Estimates, from a fitted model

# ML-estimated lattice constant a [angstroms]; ML-estimated enthalpy of formation [eV per atom]; ML-estimated Debye characteristic temperature [K]; ML-estimated mean atomic volume [Å³]
F-43m HoAsPb, 5.79 -0.91 180 25.7
P-6m2 Hf4AlGaC2, 3.27 -0.81 410 16.14
Fm-3m Co0.93Mn0.07, 5.95 -0.01 450 11.43
F-43m Ag1.63Zn1.37AlS4, 5.73 -0.84 270 20.6
Fd-3 Rb8Al5H15, 9.9 -0.31 220 21.1
P4_2/mnm Co0.16Ru0.84O2, 5.31 -1.11 540 10.37
Pm-3m InCoO3, 4.05 -1.53 460 10.09
Im-3m Zn0.88Ti0.12, 7.9 -0.17 360 15.06
P-31c RbSrCrF6, 6.8 -3.44 300 16.06
Pm-3m Ba0.32La0.68B6, 5.39 -0.50 780 10.50
I-42m Na3PO8, 6.5 -1.44 410 12.22
P63/mmc Y0.83Zr0.17, 4.04 -0.06 240 31.0
ordered K0.25Li0.75H2N (I-4), 5.95 -0.43 450 9.73
P4/nmm ZrCuGeSb, 3.86 -0.57 360 18.37
Fm-3m Cu9Se8, 4.51 -0.19 210 19.09
P6_3mc HoInMo, 6.5 -0.28 260 21.6